ML estimates for materials that may not exist:

* Pd8Cu2Ga (C2/m): ML-r2SCAN meta-GGA Drude plasma energy (maximum over directions) 4.01 eV
* NiGaInO4 (P4122): ML-HSE06 hybrid DFT refraction index 1.99
* AsSCl (P63mc): ML-HSE06 hybrid DFT estimated direct band gap 2.86 eV
* Si12H16Cd5Cl2Br28O2 (P-1): ML-r²SCAN+rVV10 energy separation ΔE to the next valence band 0.019 eV
* Cd3O2F2 (P21/c): ML-r2SCAN meta-GGA volume 13.9 Å^3/atom
* SrFe2(AsO4)2 (P-1): ML-r²SCAN+U valence-band separation Ev1 − Ev2 within the VBM spin channel 0.188 eV
* BaZrWO6 (P42nm): ML-r²SCAN shifted to the HSE06 gap birefringence value (Δn) at λ = 589 nm 0.052
* Ti3Mo2Ni (Cmmm): ML-r2SCAN meta-GGA interband contribution to ε2 at 1.25 eV 39.8
* SrAl2Se4 (I422): ML-r²SCAN+rVV10 electron effective mass along [001] 0.36 mₑ
* RbCd(SiO3)F (P-6c2): ML-r2SCAN meta-GGA maximum e33 over all directions 0.07 C/m²
* WNiGa2 (P63/mmc): ML-r2SCAN meta-GGA interband contribution to ε2 at 2 eV 18.3
* CaLa2Cu8Ag3Sn4 (F-43m): ML-r2SCAN meta-GGA E_form (SOC) -0.26 eV/atom
* Y(H2SbO4)3 (R3c): ML-r²SCAN shifted to the HSE06 gap double refraction at long wavelengths 0.0120
* CuCdAs4O12 (C2/m): ML-HSE06 hybrid DFT estimated band-gap energy (incl. SOC) 3.62 eV
* silver yttrium molybdate (P2/c): ML-r²SCAN shifted to the HSE06 gap estimated absorption threshold measured from the band-gap energy 0.225 eV
* Fr2NaInF6 (Fm-3m): ML-r²SCAN with spin–orbit coupling spin-splitting energy ΔE (CB) 0.0 meV
* Zr2TaNb2MoRh (Cmc21): ML-r2SCAN meta-GGA intensity reflection coefficient at 550 nm 60.9 %
* Si4InAl6 (I-42m): ML-r2SCAN meta-GGA smallest principal Drude plasma energy ħω_p 3.05 eV
* Mg8RhP3I4 (R-3m): ML-r²SCAN+rVV10 valence-band density-of-states effective mass 3.37 mₑ
* ScVB4 (Immm): ML-r2SCAN meta-GGA (remark: probably metallic, and in good metals electrons carry most of the heat) theoretical minimum κL 3.10 W m⁻¹ K⁻¹
* MnCoNi5Al3 (Pmc21): ML-r2SCAN meta-GGA rms electron group velocity at EF 4.06 ×10⁵ m/s
* TiTaN2 (R-3m): ML-r2SCAN meta-GGA cohesive energy of the solid 7.06 eV/atom
* Li4MgFe3(PO4)4 (P-1): ML-HSE06, on the structure from r²SCAN+U, of the electrons alone, at long wavelengths n_max − n_min 0.023
* InAl3Te4 (P63mc): ML-HSE06 hybrid DFT estimated min. direct gap (incl. SOC) 1.74 eV